Compound; Space group; Case; Functional; Remark; Result
Ba-Ti-Al compound BaTi2Al20; Fd-3m; -; ML-DFT-r2SCAN; -; bulk modulus B 88 GPa
tantalum platinum germanide Ta4Pt5Ge5; I-4; -; ML-DFT-r2SCAN; -; static k value 21.3
antimonene monolayer/copper (111) interface; -; -; ML-r2SCAN+rVV10; -; unrelaxed work of separation W_sep 1.23 J/m^2
HfNi2Ga on O-terminated diamond (111); -; -; ML-r2SCAN with HSE06 band edges; this method failed a lab check; n-type Schottky barrier height 3.81 eV
thallium zinc selenide Tl2Zn3Se4; Pnma; -; ML-r2SCAN+rVV10; -; shear modulus G 16.1 GPa
fcc Au; -; dilute As solute; ML-DFT-r2SCAN; -; ΔH_sol (elemental solute reference) 0.94 eV
As2 Be1 Si1; Pmc2_1; -; ML-r2SCAN+rVV10; -; shear modulus G 64 GPa
Rh2Be3Si; Cmcm; (110) surface; ML-DFT-r2SCAN; -; E_surf 1.73 J/m^2
Dy4Hg; I4/mmm; -; ML-DFT-r2SCAN; -; shear modulus G 28.0 GPa
SrMnO2; Pca21; Sr and Mn on each other's sites, charge: 0; ML-DFT-r2SCAN; -; close anti-site pair energy 1.73 eV
Cs2 Se1 Te2; C2/m; (110) surface plane; ML-DFT-r2SCAN; -; E_surf 0.15 J/m^2
calcium zinc oxide Ca4ZnO5; I4/m; (110) surface plane, from the bulk band edges; ML-DFT-HSE06; -; ionization energy 5.06 eV
BaIn2I6; R3; -; ML-DFT-HSE06; -; predicted electronic band gap 2.75 eV
strontium copper indium sulfide SrCuInS3; Cmcm; -; ML-DFT-HSE06; -; predicted electronic band gap 1.54 eV
B6 Fe11 Os1 Si18; P4/mmm; -; ML-DFT-r2SCAN; -; predicted electronic band gap 0.00 eV
In0.125Ga0.875Sb/In0.25Al0.6875Ga0.0625As on InAs(001); -; -; ML-HSE06 + spin-orbit coupling; this method failed a lab check; valence band offset Ev(In0.125Ga0.875Sb) − Ev(In0.25Al0.6875Ga0.0625As) 0.80 eV